Source of all values: a machine-learned model estimating the named method's output, not calculations or measurements. Some random noise has been added.

The predicted film-substrate work of separation (including relaxation, with the impurity remaining on the surface where it is more stable) for the TiAl(101)/X1 oxyorthosilicate-structured La2SiO5(-101) interface after the addition of a sheet density of 1.4e15 C atoms per cm² (remark: this method failed a lab check: a work of adhesion's change between two substrates), using ML-estimated r2SCAN+rVV10, is 1.1 J/m^2.
This section concerns Cl on O's site next to interstitial B in hexagonal La2O3 (P-3m1), whose binding energy (positive if they attract) (between neutral defects) in ML-estimated HSE is about 0.9 eV.
We consider N on the Si sublattice at an interface site in the Ca/SiGe(110) stack (remark: an idealized interface), for which the ML-estimated r²SCAN interfacial segregation energy (energy at the preferred interface site, taking the semiconductor interior as zero) is about -1.21 eV.
The ML-estimated r²SCAN result for the dopant segregation energy (positive if the dopant prefers the semiconductor interior to every interface site) of Mg substituting for Si at the SiGe(001) face beneath a layer of a-La0.6Sc0.4O1.5 (remark: an idealized interface; a learned potential made the glass) is -1.24 eV.
When the complex formed by a magnesium dopant on a calcium site and a chlorine interstitial (Mg<sub>Ca</sub>–Cl<sub>i</sub>) in calcium fluoride CaF<sub>2</sub> (Fm-3m, cubic) is treated with ML-estimated HSE, the pair binding energy (energy cost of separating the pair) for neutral defects is 2.1 eV.
If ML-estimated HSE is used for a defect pair of a boron substitutional and a tungsten substitutional in diamond-cubic Ge (Fd-3m, #227), the resulting binding energy (positive if they attract) (between neutral defects) is 0.59 eV.
The value we adopt for the ML-estimated r²SCAN segregation energy (best interface site versus semiconductor bulk, negative values favour pile-up) of a substitutional C atom located at the Si(110)/Sr5Ge3 boundary (remark: an idealized interface) is about -1.0 eV.
Within the ML-estimated HSE approximation, the binding energy E$_b$ for neutral defects (> 0 is attractive) for the selenium–platinum complex (Se$_\text{Ge}$–Pt$_\text{i}$) in Ge takes the value 1.0 eV.
Entry for FeB-structured TiSi(110) coated with Au(001), with 0.31 ML of N at the boundary (remark: this method has passed no lab check, and failed one on pairs that react): ML-estimated r2SCAN+rVV10 relaxed separation work (lower of the values for leaving the impurity on the film or on the substrate) = 2.29 J/m^2.
